- Sc4GaBiTi2 [P-6m2]: ML-DFT (r2SCAN) permittivity at 633 nm (ε2) 18.6
- Mo2InAl2 [P4/mbm]: ML-DFT (r2SCAN) permittivity at 633 nm (ε2) 17.3
- ScAu6Al2 [P-3m1]: ML-DFT (r2SCAN) permittivity at 633 nm (ε2) 16.1
- Ba3MgNi [Cmcm]: ML-DFT (r2SCAN) permittivity at 633 nm (ε2) 11.6
- CaGa2GeP [P4/nmm]: ML-DFT (r2SCAN) permittivity at 633 nm (ε2) 14.3
- Ti3ZnGa4 [Pmmm]: ML-DFT (r2SCAN) permittivity at 633 nm (ε2) 19.4
- V6AlP [Pm-3]: ML-DFT (r2SCAN) permittivity at 633 nm (ε2) 31.1
- USnSe [P-3m1]: ML-r2SCAN+rVV10 permittivity at 633 nm (ε2) 11.9
- La5Sc4ZnSn9 [Pmma]: ML-DFT (r2SCAN) permittivity at 633 nm (ε2) 18.8
- CaSrMgZn [P4mm]: ML-DFT (r2SCAN) permittivity at 633 nm (ε2) 9.9
- Sc2Mg5Ti [Amm2]: ML-DFT (r2SCAN) permittivity at 633 nm (ε2) 18.3
- Ti2Pd8Au [C2/m]: ML-DFT (r2SCAN) permittivity at 633 nm (ε2) 33.4